Output of a DFT surrogate for possibly hypothetical materials

With ML-r2SCAN+rVV10, we obtain for an In(001)/HoN(100) stack (remark: this method failed a lab check) a work of separation W_sep of 0.98 J m-2.
Calculations on Sr(001) on CaO(001) (rock salt structure) with ML-r2SCAN+rVV10 (remark: this method failed a lab check) yield a work of separation W_sep of 0.41 J m-2.
Calculations on C₂₄H₃₄N₂O₁₂ (P1̄) with ML-r2SCAN+rVV10 yield an incompressibility of 15.6 GPa.
With ML-r2SCAN on a learned potential's paths, we obtain for Pd interstitial migration in Pd₅Sr₆O₁₅ (C2) (ion charge: 2, path: the easiest) a migration energy barrier of 0.81 eV.
With ML-r²SCAN, we obtain for ZnCuNi₂ (P4/mmm) a plasma energy ħω_p of 5.59 eV.
Calculations on an Oᵢ center in RuCs₄O₅ (C2) with ML-HSE (remark: further charges may be stable) yield an E(0/-) - E_VBM of 1.47 eV.
Calculations on Zn₃Ba/ZrO₂ with ML-r²SCAN (remark: a learned potential made the glass; this method failed a lab check) yield an effective workfunction Φ_eff of 3.54 eV.
Calculations on a single zinc impurity atom in bcc Nb with ML-r²SCAN yield a heat of solution with respect to the pure elemental solute of -0.06 eV.
Calculations on melt-quenched amorphous (SiO₂)₀.₄₇₉(Al₂O₃)₀.₂₂₇(BaO)₀.₂₉₄ with ML-r2SCAN+rVV10 (remark: a learned potential made the glass) yield a material density of 3.41 g/cc.
With ML-DD-RSH-CAM, we obtain for a Kᵢ center in HfKF₅ (Cmce) (remark: further charges may be stable) an E(+/0) - E_VBM of 8.97 eV.
With ML-r²SCAN, we obtain for melt-quenched amorphous Mg₀.₇₁Ge₀.₂₉O₀.₇₄N₀.₃₇ (remark: a learned potential made the glass) an estimated bandgap energy with band tails included of 2.57 eV.
Calculations on a S_Cu center in InCuS₂ (P4̄m2) (growth conditions most conducive to defect formation) with ML-r2SCAN+rVV10 with HSE06 band edges (remark: further charges may be stable) yield a defect formation energy E^f for a mid-gap Fermi level of 1.84 eV.